# ML estimates for known or invented materials (not simulated directly)

ML-r2SCAN run on CsAsCl4 (No. 57) finished: shear modulus = 4.43 GPa
ML-r²SCAN+rVV10 run on Fe(110) on an Al-terminated V2AlC(0001) substrate (remark: this method failed a lab check) finished: work of separation = 4.13 J/m²